Machine-learning estimates, not calculations

Compound & Theory & Remark & Ideal work of separation [J/m²] \\
\hline
BAsO4(100) (I-4) on a Li2AgSb(110) (F-43m) substrate & surrogate r2SCAN+rVV10 & - & 1.1 \\
Co(111) (Fm-3m) on a LiPb(10-11) (R-3m) substrate & surrogate r2SCAN+rVV10 & - & 2.1 \\
Co2B(211) (I4/mcm) on a KLaO2(10-14) (R-3m) substrate & surrogate r2SCAN+rVV10 & this method failed a lab check: work of separation & 1 \\
Pm-3m HfIr3(100) on Ibam Ti6Ge5(010) & surrogate r2SCAN+rVV10 & - & 4.9 \\
HfMo2(110) (Fd-3m) on an InTe(110) (Fm-3m) substrate & surrogate r2SCAN+rVV10 & - & 2.8 \\
TiO2(100) (P42/mnm) on a PbF4(001) (I4/mmm) substrate & surrogate r2SCAN+rVV10 & - & 0.7 \\
F-43m AlP(111)B on P63/mmc InSe(0001) & surrogate r2SCAN+rVV10 & - & 0.3 \\
Co2MnSi(110) (Fm-3m) on a RuAl2(111) (Fddd) substrate & surrogate r2SCAN+rVV10 & this method failed a lab check: work of separation & 3.3 \\